ML-r²SCAN+rVV10 predicts that KRbGa2Te3 (space group C2/m) (temperature: 300) has an isotopically pure average lattice thermal conductivity at 300 K (r2SCAN, BTE) of 0.76 W/(m K).

ML-r2SCAN meta-GGA gives strontium hydroxide chloride (space group P63mc) (T/K = 300) a lattice contribution to thermal conductivity in the isotopically pure limit of 3.3 W/(m K).